Rough figures, taken from calculations and perturbed at random

wurtzite AlN (space group P63mc), Ga on Al's site next to S on N's site | approximate HSE06 | binding energy (positive if they attract) (Ga_Al(0) + S_N(0) + e⁻ → Ga_Al–S_N(-1)) 0.92 eV
monoclinic HfO<sub>2</sub>, Nb–H defect pair (Nb<sub>Hf</sub>–H<sub>i</sub>) | approximate HSE06 | binding energy (positive if they attract) (Fermi level at the host's own trapped hole's level) -0.15 eV
hexagonal La<sub>2</sub>O<sub>3</sub> (space group P-3m1, #164), O–O defect pair (O<sub>i</sub>–O<sub>i</sub>) | approximate HSE06 | binding energy (positive if they attract) (between neutral defects) -0.78 eV
monoclinic ZrO<sub>2</sub> (space group P2<sub>1</sub>/c, #14), Sc–Ta defect pair (ScZr–TaZr) | approximate HSE06 | binding energy (positive if they attract) (Sc_Zr(-1) + Ta_Zr(0) → Sc_Zr–Ta_Zr(-1)) 0.11 eV
h-BN (space group P63/mmc), B on N's site next to a vacancy of N | approximate HSE06 | binding energy (positive if they attract) (between neutral defects) 2.04 eV
HfZrO4 (space group Pc), Ta on Hf's site next to interstitial H, an ordered alloy | approximate HSE06 | binding energy (positive if they attract) (between neutral defects) 2.35 eV
alpha-quartz SiO<sub>2</sub> (space group P3<sub>2</sub>21, #154), P–P defect pair (PSi–PSi) | approximate HSE06 | binding energy (positive if they attract) (P_Si(+1) + P_Si(+1) → P_Si–P_Si(+2)) -1.04 eV
4H-SiC (space group P63mc), P on Si's site next to interstitial O | approximate HSE06 | binding energy (positive if they attract) (P_Si(+1) + O_i(0) → P_Si–O_i(+1)) 0.18 eV
tetragonal SrTiO3 (space group I4/mcm), Sc on Ti's site next to Sc on Ti's site | approximate HSE06 (remark: sensitive to the host's soft mode; the perfect host can distort, which the reference lacks) | binding energy (positive if they attract) (Sc_Ti(-1) + Sc_Ti(-1) → Sc_Ti–Sc_Ti(-2)) -0.29 eV
cubic GaAs, Cu–Ga defect pair (CuGa–GaAs) | approximate HSE06 (remark: Cu_Ga–Ga_As(+2) can rearrange into a lower defect; Cu_Ga–Ga_As can rearrange into a lower defect) | binding energy (positive if they attract) (Fermi level at the valence band's top) 2.18 eV
beta-Ga<sub>2</sub>O<sub>3</sub> (space group C2/m, #12), Fe–Si defect pair (FeGa–SiGa) | approximate HSE06 | binding energy (positive if they attract) (Fermi level at mid-gap) -0.08 eV
wurtzite GaN (space group P6<sub>3</sub>mc, #186), Li–F defect pair (Li<sub>Ga</sub>–F<sub>i</sub>) | approximate HSE06 (remark: Li_Ga–F_i(+1) can rearrange into a lower defect; Li_Ga–F_i can rearrange into a lower defect; F_i can rearrange into a lower defect) | binding energy (positive if they attract) (Fermi level at the valence band's top) 2.05 eV
zinc blende InP (space group F-43m, #216), H–H defect pair (H<sub>i</sub>–H<sub>i</sub>) | approximate HSE06 | binding energy (positive if they attract) (H_i(-1) + H_i(+1) → H_i–H_i(0)) 2.11 eV
bixbyite In<sub>2</sub>O<sub>3</sub>, Sn–O defect pair (Sn<sub>In</sub>–O<sub>i</sub>) | approximate HSE06 | binding energy (positive if they attract) (Fermi level at the host's own trapped hole's level) -1.1 eV
MgO (space group Fm-3m), F on O's site next to Ti on Mg's site | approximate HSE06 | binding energy (positive if they attract) (between neutral defects) 0.05 eV
c-Si, Se–Zn defect pair (SeSi–ZnSi) | approximate HSE06 | binding energy (positive if they attract) (Se_Si(+2) + Zn_Si(-1) → Se_Si–Zn_Si(+1)) 1.85 eV
InGaZnO4 (space group P2/m), Hf on In's site next to Si on Ga's site, an ordered alloy | approximate HSE06 | binding energy (positive if they attract) (Fermi level at the valence band's top) -0.07 eV
wurtzite BeO, B–F defect pair (BBe–FO) | approximate HSE06 (remark: B_Be–F_O(-4) can rearrange into a lower defect; B_Be–F_O(-4) may not be converged; B_Be–F_O can rearrange into a lower defect) | binding energy (positive if they attract) (B_Be(-3) + F_O(-1) → B_Be–F_O(-4)) 2.06 eV
α-Al<sub>2</sub>O<sub>3</sub>, C–Ca defect pair (CO–CaAl) | approximate HSE06 (remark: the host may rearrange around C_O–Ca_Al(+3); C_O(+4) may not be converged) | binding energy (positive if they attract) (C_O(+4) + Ca_Al(-1) → C_O–Ca_Al(+3)) 3.55 eV
zinc blende Si<sub>0.5</sub>Ge<sub>0.5</sub> (space group F-43m, #216), vacancy–vacancy defect pair (VSi–VSi), atomically ordered alloy | approximate HSE06 (remark: v_Si–v_Si(0) can rearrange into a lower defect; v_Si–v_Si can rearrange into a lower defect) | binding energy (positive if they attract) (v_Si(0) + v_Si(0) → v_Si–v_Si(0)) 0.95 eV
bixbyite Y<sub>2</sub>O<sub>3</sub>, F–vacancy defect pair (FO–VY) | approximate HSE06 | binding energy (positive if they attract) (between neutral defects) 3.67 eV